AgMgPtH6 (silver magnesium platinum hydride) in #14 by ML-r2SCAN+U → m_h* 0.70 m0
amorphous Sb5Te61Se34 by ML-r2SCAN+rVV10 (remark: a learned potential made the glass) → gravimetric density 5.40 g/cm³
R-3m Bi3Se4(0001) on Cmcm ZrSi2(001) by ML-r2SCAN+rVV10 (remark: this method failed a lab check) → work per unit area to separate the interface into two free surfaces 0.95 J m-2
MgMnFeF6 in P42nm by ML-r2SCAN+U → ΔH_f -3.11 eV per atom
intermetallic ZrPtSc5 in #123 by ML-DFT (r2SCAN) → modulus of elasticity in shear 33.7 GPa
non-crystalline Al-Si-O-N (cation ratio Al:Si = 52:48, N/(N+O) = 0.24) by ML-DFT (r2SCAN) (remark: a learned potential made the glass) → predicted band gap including tail states 3.58 eV
Li2Ga2AgBSe6 in #173 by ML-r2SCAN+rVV10 → m_h* 1.48 m0
non-crystalline Si-Ta-La-O-N (cation ratio Si:Ta:La = 67:26:7, N/(N+O) = 0.19) by ML-DFT (r2SCAN) (remark: a learned potential made the glass) → ΔE_form -2.55 eV per atom
Sr2V3Hf2 in Cmmm by ML-DFT (r2SCAN) → predicted band gap 0.00 eV
Cd4Te2SeS in I-42m by ML-r2SCANh (remark: without LO-TO splitting) → highest optical phonon frequency at Γ 255 cm-1
orthorhombic SiSe2(100) covered by orthorhombic Sc2Se3(001) by ML-r2SCAN+rVV10 (remark: this method failed a lab check) → work per unit area to separate the interface into two free surfaces 0.25 J m-2
AlGaN2(10-10)–Zr2Ni interface by ML-DFT (r2SCAN) → interface energy -0.77 J m-2
Mg9Ni2O10(OH)Cl in #166 by ML-r2SCAN+rVV10 → ΔH_f -2.58 eV per atom
ScSb3Te6 in #205 by ML-DFT (r2SCAN) → compression modulus 24.1 GPa
Pm-3m Rb3AuO(110) on Fd-3m Si(110), fit 2 by ML-r2SCAN+rVV10 with HSE06 band edges → valence-band edge of Rb3AuO above that of Si -0.12 eV
LaLuO3/PbTi0.75Zr0.25O3, strained to KTaO3 (001) by an ML model of a dielectric-dependent hybrid with spin–orbit coupling (remark: this method failed a lab check) → conduction-band edge of PbZr0.25Ti0.75O3 above that of LaLuO3 -3.60 eV
largely disordered HfLu on amorphous HfO2 with 2 O/nm² between them by ML-DFT (r2SCAN) (remark: a learned potential made the glass; this method failed a lab check) → Φ_m,eff 3.40 eV
Li4BaSrCaSi2N6 in #5 by ML-DFT (r2SCAN) → modulus of elasticity in shear 55 GPa
amorphous Zr40Ga33Nb27 oxide by ML-r2SCAN+rVV10 (remark: a learned potential made the glass) → per-atom formation energy -2.94 eV per atom
Cs11K5Cd7Br2Cl28 in #4, evaluated at temperature T = 300 K by ML-r2SCAN+rVV10 → lattice contribution to thermal conductivity in the isotopically pure limit 0.295 W/(m K)
MgSnAs2 (magnesium tin arsenide) in #122 by ML-DFT (r2SCAN) → isotopically pure average lattice thermal conductivity at 300 K (r2SCAN, BTE) 13.9 W/(m K)
non-crystalline Ta–Ga–Se (14 at.% Ta, 7 at.% Ga and 79 at.% Se) by an ML model of a learned potential → specific mass 4.74 g/cm³
RbTi3NbSe6 in P4mm by ML-r2SCAN+rVV10 → compression modulus 52 GPa
RbLiTiS3 in C2/c by ML-DFT (r2SCAN) → compression modulus 31.2 GPa
BaZrAs2 in R-3m by ML-DFT (r2SCAN) → modulus of elasticity in shear 42.5 GPa
crystalline Ir3Zr/a-Al2O3 by ML-DFT (r2SCAN) (remark: a learned potential made the glass; this method failed a lab check) → Φ_m,eff 4.57 eV
MgHCl in #129 by ML-r2SCAN and r2SCAN+rVV10 → low-frequency dielectric constant 7.6
cubic SnTe(100) with a cubic CdS(110) overlayer, lattice match 2 by ML-r2SCAN+rVV10 with HSE06 band edges → valence-band edge of CdS above that of SnTe -2.00 eV
cubic BaSnO3(110) covered by orthorhombic perovskite NaMgF3(101), lattice match 4 by ML-r2SCAN+rVV10 (remark: this method failed a lab check) → work per unit area to separate the interface into two free surfaces 1.54 J m-2
molybdenum (Mo), isolated Rh impurity by ML-DFT (r2SCAN) → solution energy relative to the elemental solute 0.60 eV
CsRbPtTe2 (cesium rubidium platinum telluride) in #44 by ML-r2SCAN+rVV10 (remark: without LO-TO splitting) → highest optical phonon frequency at Γ 180 cm-1
Sr3ZnO4 (strontium zinc oxide) in #167 by ML-DFT (r2SCAN) → low-frequency dielectric constant 15.2